Estimated by a model fitted to DFT

Pm-3m NbIr3(111) on Fd-3m LaRu2(111) by ML-predicted r2SCAN+rVV10 → work of separation 3.75 J m⁻²
SmRh(110) (Pm3̄m)/LiTl(111) (Pm3̄m) stack by ML-predicted r2SCAN+rVV10 → work of separation 1.72 J m⁻²
Pm-3m YbHg(110) on Pnma LaYO3(001) by ML-predicted r2SCAN+rVV10 (remark: this method failed a lab check: work of separation) → work of separation 1.66 J m⁻²
Ba₄Sb₂O(001) (I4/mmm)/4H SiC(112̄0) stack by ML-predicted r2SCAN+rVV10 → work of separation 1.2 J m⁻²
NdTe(100) (Fm3̄m)/TaNi₂(112) (I4/mmm) stack by ML-predicted r2SCAN+rVV10 → work of separation 2.67 J m⁻²
TiAl(101) on HfC(110) (rock salt structure) by ML-predicted r2SCAN+rVV10 (remark: this method has passed no lab check, and failed one on pairs that react) → work of separation 4.99 J m⁻²
Pd₂Ge(101̄0) (P6̄2m)/In(101) (I4/mmm) stack by ML-predicted r2SCAN+rVV10 → work of separation 2.06 J m⁻²
Pnnm FeP2(001) on R-3m LiCoO2(0001) by ML-predicted r2SCAN+rVV10 → work of separation 1.25 J m⁻²
InGaSb₂(100) (P4̄m2) [zincblende (110)]/Ge(110) (Fd3̄m) stack by ML-predicted r2SCAN+rVV10 → work of separation 1.29 J m⁻²
R-3m CuRhO2(01-12) on F-43m CdS(110) by ML-predicted r2SCAN+rVV10 → work of separation 1.36 J m⁻²
LiPd(101̄0) (P6̄m2)/SrCaSi(001) (Pnma) stack by ML-predicted r2SCAN+rVV10 (remark: this method failed a lab check: work of separation) → work of separation 2.23 J m⁻²
Ti₃AlC(111) (Pm3̄m)/MgGeP₂(100) (I4̄2d) stack by ML-predicted r2SCAN+rVV10 (remark: this method failed a lab check: work of separation) → work of separation 3.01 J m⁻²